Formula, Symmetry, Case, Functional, Remark, Result
AgS, C2/m, -, ML-r2SCAN+rVV10, -, estimated band gap 0.0 eV
HfSc4C4, "P3m1, No. 156", -, ML-DFT (r2SCAN), -, formation energy -0.6 eV atom⁻¹
Cd9In14GeS32, C2/m, -, "ML-HSE06, on the structure from r2SCAN+rVV10", -, high-frequency dielectric constant (HSE06) 6.5
interface of Al0.5Ga0.5As0.5Sb0.5 with InAs (substrate: InP(001)), -, -, ML-HSE06 with spin–orbit coupling, this method failed a lab check, CBO (second layer − the first layer) -1.1 eV
Ti18C15N, C2/m, (20-1) surface, ML-DFT (r2SCAN), -, work function φ 4.2 eV
Ba2Al2O5, "Cm, No. 8", -, ML-DFT (r2SCAN), -, optical dielectric constant calculated with r2SCAN 3.2
Ca3La2Pd5Se4, "P6_422, No. 181", -, ML-DFT (r2SCAN), -, estimated band gap 0.0 eV
Ta3In5Ga3Pb, P63/mcm, -, ML-r2SCAN+rVV10, -, formation energy 0.0 eV atom⁻¹
LuMgGaS4, "Imma, No. 74", T = 300 K, ML-r2SCAN+rVV10, -, lattice contribution to thermal conductivity in the isotopically pure limit 7 W m⁻¹ K⁻¹
Sr2SbO3(PO4), "Aea2, No. 41", -, ML-DFT (r2SCAN), without LO-TO splitting, ω_max(Γ) 1063 cm^-1
BaTa2O6 (barium metatantalate), "Pbam, No. 55", F_O, ML-r2SCAN with HSE06 band edges, further charges may be stable, charge-state transition level (+/0) referenced to the VBM 4.3 eV
La3V, "Pnma, No. 62", -, ML-DFT (r2SCAN), -, estimated band gap 0.0 eV